Approximate values from a learned model for materials that may not exist.

We ran ML-r2SCAN with hybrid band edges on the monolayer MoS2/Hf0.9Al0.1O1.95 interface (remark: a learned potential made the glass; this method failed a lab check) and found that its electron tunneling barrier is 2.35 eV.
When the GaN/Hf0.5Y0.5O1.27N0.32 interface is calculated with ML-r2SCAN with hybrid band edges (remark: a learned potential made the glass; this method failed a lab check), the electron tunneling barrier is 1.33 eV.
When the Si3Ge/Si0.2Ti0.8O2 interface is calculated with ML-r2SCAN with hybrid band edges (remark: a learned potential made the glass; this method failed a lab check), the electron tunneling barrier is 0.57 eV.
We ran ML-r2SCAN with hybrid band edges on amorphous SrTiO3 on Ge7Sn (remark: a learned potential made the glass; this method failed a lab check) and found that its electron tunneling barrier is 2.72 eV.
When the GaN/Al0.9Hf0.1O1.13N0.28 interface is calculated with ML-r2SCAN with hybrid band edges (remark: a learned potential made the glass; this method failed a lab check), the electron tunneling barrier is 2.11 eV.
When the monolayer WSe2/P0.9Al0.1O1.5 interface is calculated with ML-r2SCAN with hybrid band edges (remark: a learned potential made the glass; this method failed a lab check), the electron tunneling barrier is 2.25 eV.
We ran ML-r2SCAN with hybrid band edges on amorphous Sr0.8In0.2O1.1 on GaN (remark: a learned potential made the glass; this method failed a lab check) and found that its electron tunneling barrier is 0.47 eV.
When the monolayer MoS2/Sr0.5Hf0.5O0.91N0.39 interface is calculated with ML-r2SCAN with hybrid band edges (remark: a learned potential made the glass; this method failed a lab check), the electron tunneling barrier is 2.72 eV.
We ran ML-r2SCAN with hybrid band edges on the Ge/Al0.5Sm0.5O1.09N0.27 interface (remark: a learned potential made the glass; this method failed a lab check; 4f levels left out) and found that its electron tunneling barrier is 2.30 eV.
We ran ML-r2SCAN with hybrid band edges on the GaN/Al0.6P0.4O1.16N0.5 interface (remark: a learned potential made the glass; this method failed a lab check) and found that its electron tunneling barrier is 3.19 eV.
We ran ML-r2SCAN with hybrid band edges on amorphous Sm0.6Si0.4O1.24N0.31 on 4H-SiC (remark: a learned potential made the glass; this method failed a lab check; 4f levels left out) and found that its electron tunneling barrier is 1.00 eV.
When the 4H-SiC/Ti0.7La0.3O1.85 interface is calculated with ML-r2SCAN with hybrid band edges (remark: a learned potential made the glass; this method failed a lab check), the electron tunneling barrier is -0.26 eV.
We ran ML-r2SCAN with hybrid band edges on amorphous B0.8Sc0.2O1.5 on InAlAs2 (remark: a learned potential made the glass; this method failed a lab check) and found that its electron tunneling barrier is 3.19 eV.
When amorphous Sc0.8Hf0.2O1.6 on monolayer WS2 is calculated with ML-r2SCAN with hybrid band edges (remark: a learned potential made the glass; this method failed a lab check), the electron tunneling barrier is 2.29 eV.
When amorphous Ta0.6Ge0.4O2.3 on InAs is calculated with ML-r2SCAN with hybrid band edges (remark: a learned potential made the glass; this method failed a lab check), the electron tunneling barrier is 2.83 eV.
When the Ga2AsP/Al0.5Ta0.5O1.45N0.36 interface is calculated with ML-r2SCAN with hybrid band edges (remark: a learned potential made the glass; this method failed a lab check), the electron tunneling barrier is 0.83 eV.
When amorphous Ti0.7Ba0.3O1.03N0.44 on monolayer MoS2 is calculated with ML-r2SCAN with hybrid band edges (remark: a learned potential made the glass; this method failed a lab check), the electron tunneling barrier is 1.99 eV.
We ran ML-r2SCAN with hybrid band edges on amorphous P2Pd2O9 on 4H-SiC (remark: a learned potential made the glass; this method failed a lab check) and found that its electron tunneling barrier is 0.92 eV.
We ran ML-r2SCAN with hybrid band edges on the 4H-SiC/Ga0.9La0.1O1.5 interface (remark: a learned potential made the glass; this method failed a lab check) and found that its electron tunneling barrier is -0.76 eV.
We ran ML-r2SCAN with hybrid band edges on amorphous Al0.5Si0.5N1.17 on InGaAs2 (remark: a learned potential made the glass; this method failed a lab check) and found that its electron tunneling barrier is 2.40 eV.
When the 4H-SiC/Lu2Ti2O7 interface is calculated with ML-r2SCAN with hybrid band edges (remark: a learned potential made the glass; this method failed a lab check), the electron tunneling barrier is -0.16 eV.
When the GaN/In0.9Sc0.1O1.5 interface is calculated with ML-r2SCAN with hybrid band edges (remark: a learned potential made the glass; this method failed a lab check), the electron tunneling barrier is -1.45 eV.
We ran ML-r2SCAN with hybrid band edges on amorphous Ga0.6Zr0.4O1.24N0.31 on SiGe3 (remark: a learned potential made the glass; this method failed a lab check) and found that its electron tunneling barrier is 1.09 eV.
When the 4H-SiC/Hf0.3Zr0.7O2 interface is calculated with ML-r2SCAN with hybrid band edges (remark: a learned potential made the glass; this method failed a lab check), the electron tunneling barrier is 0.45 eV.